Compound & Functional & Remark & Result \\
\hline
amorphous Al$_{0.52}$B$_{0.26}$Si$_{0.22}$O$_{1.61}$ & ML-r2SCAN meta-GGA & a learned potential made the glass & static relative permittivity 5.81 \\
amorphous Si$_{0.68}$La$_{0.15}$Hf$_{0.11}$Al$_{0.06}$O$_{1.895}$ & ML-r²SCAN with HSE06's shift & a learned potential made the glass; this method failed a lab check & estimated Tauc gap energy E$_T$ 6.46 eV \\